CsNaCuPb in I41/a, no. 88
functional: ML-r2SCAN
shear modulus: 6.4 GPa

ML ZrS2 in contact with ZrN(100)
functional: ML-r²SCAN+rVV10 with HSE06 band edges
remark: this method failed a lab check
electron barrier: 0.29 eV

Cu2Cr3SnS8 in R-3m, no. 166
functional: ML-r2SCAN
shear modulus: 40.1 GPa

YNbF6 in Fm-3m, no. 225
functional: ML-HSE06
electronic permittivity: 2.02

alpha-tungsten, dilute Co dopant
functional: ML-r2SCAN
heat of solution from its element: 1.19 eV

KRuCl6 in R-3, no. 148, neutral chlorine vacancy, Cl-rich growth conditions
functional: ML-r2SCAN
formation energy: 1.22 eV

Y6Hf2Ti2Se3O26 in Cm
functional: ML-HSE06
static dielectric constant: 16.0

amorphous Al39Mg35Zn18S8 oxide
functional: ML-r²SCAN+rVV10
remark: a learned potential made the glass
density: 3.42 g/cm³

MgCoB14 in Imma, no. 74
functional: ML-HSE06
predicted band gap: 1.16 eV

Y3PC3 in Cmcm, no. 63
functional: ML-r2SCAN
plasma frequency: 2.10 eV

CuAl/GaN(0001) interface
functional: ML-r²SCAN with HSE06 band edges
remark: this method failed a lab check
electron barrier: 0.58 eV

a-Y27.7Hf13.7O38.1N20.5
functional: ML-r²SCAN with HSE06's shift
remark: a learned potential made the glass; this method failed a lab check
predicted Tauc gap: 3.44 eV

Sr6Os2ON6 in R-3, no. 148, oxygen diffusing interstitially, path: the easiest
functional: ML-r²SCAN on a learned potential's paths
migration barrier: 1.13 eV

MnGe2Br6 in C2/m, no. 12
functional: ML-r²SCAN+U+rVV10
predicted band gap: 2.72 eV

NaLiRuF6 in C2/c, no. 15
functional: ML-r2SCAN
remark: without LO-TO splitting
highest zone-center phonon: 617 cm-1

NaSmSe2 in R-3m, Tb on Na's site
functional: ML-r²SCAN+rVV10 with HSE06 band edges
remark: further charges may be stable; 4f levels left out
transition level above valence band (+1/0): 2.54 eV